Surrogate-model predictions

1. carborundum in P63mc, #186, diffusion of the Hf_C-V_C complex, 4H, 1- charge state: surrogate DFT-HSE06 migration barrier 5.04 eV
2. monoclinic HfO2 in P21/c, Te on O's site next to interstitial Be: estimated DFT-HSE06 (remark: shallow levels aren't counted) transition level above valence band (+6/+4) 0.93 eV